Estimates, from a fitted model

# ML-estimated fundamental gap [electron volts]; ML-estimated enthalpy of formation [eV/at.]; ML-estimated volume per atom [Å³]; ML-estimated compression modulus [GPa]
BiOCl<sub>0.78</sub>Br<sub>0.22</sub> 3.07 -1.33 19.08 52
Zn<sub>0.75</sub>Mg<sub>0.25</sub>Se 2.97 -1.01 23.5 60
Te<sub>2.97</sub>Tl<sub>4</sub>PbO<sub>0.03</sub> 0.21 -0.30 32.0 28
W<sub>2</sub>Ag<sub>4</sub>Cl<sub>10</sub>O 1.87 -0.91 23.4 22
Rb<sub>3</sub>N 1.06 0.08 44.1 10
ErGa<sub>3</sub>Se<sub>6</sub> 2.18 -1.10 24.8 45
SrAg<sub>3</sub>S<sub>8</sub>HgAs<sub>3</sub> 1.89 -0.44 22.5 35
TlHS 2.10 -0.23 21.5 15
Sn<sub>3</sub>Cu<sub>3</sub>MnTe<sub>8</sub> 0.49 -0.27 29.1 37
AlPSe4 2.36 -0.53 26.9 21
BiFeLa<sub>3</sub>S<sub>7</sub> 1.06 -1.74 23.6 59
Hg<sub>2</sub>InTlSe<sub>4</sub> 1.35 -0.39 27.8 27
Li<sub>0.95</sub>Na<sub>0.05</sub>TaS<sub>3</sub> 1.25 -1.19 19.19 51
CsCd<sub>4</sub>In<sub>5</sub>S<sub>0.3</sub>Te<sub>11.7</sub> 1.41 -0.52 35.1 22
Li<sub>2</sub>CsSb 1.40 -0.64 30.4 17
K2V0.97Ti0.03CuS4 1.83 -1.09 24.8 24
CuFeS<sub>1.9</sub>Se<sub>0.1</sub> 0.46 -0.50 18.34 72
Ag<sub>3</sub>Dy<sub>3</sub>Na<sub>4</sub>Te<sub>2</sub>O<sub>14</sub> 2.78 -2.07 13.63 100
CdBaSe<sub>2</sub> 2.29 -1.51 29.9 41
Ga<sub>0.94</sub>Al<sub>0.06</sub>N 3.45 -0.77 11.46 200
La<sub>4</sub>GeS<sub>4</sub>O<sub>4</sub> 2.73 -2.85 19.53 90
Cu2Ge3H4N4O 2.64 -0.30 12.00 47
Cd<sub>3</sub>TiCs<sub>8</sub>Br<sub>18</sub> 2.66 -1.68 37.5 14
HgH<sub>2</sub>O<sub>2</sub> 3.59 -0.75 11.55 29